These calculated values have been blurred a little, so none is exact

According to approximate DFT-HSE06, the S–N complex (SO–NO) in monoclinic HfO₂ (remark: the host may rearrange around N_O–S_O(+3); a level of N_O–S_O may be missing) has a trap level Et − Ev (3+/+) of 2.22 eV.